| compound | theory | remark | φ_Bn [eV] |
|---|---|---|---|
| Ir(111)–1L ZrS2 interface | ML-r2SCAN+rVV10 with HSE06 band edges | this method failed a lab check | 0.67 |
| Ru(10-10)–1L PtS2 interface | ML-r2SCAN+rVV10 with HSE06 band edges | this method failed a lab check | 1.60 |
| ZrSiTe–1L BiOI interface | ML-r2SCAN+rVV10 with HSE06 band edges | this method failed a lab check | 0.10 |
| ZrSiS–1L MoSSe (Se side down) interface | ML-r2SCAN+rVV10 with HSE06 band edges | this method failed a lab check | 1.25 |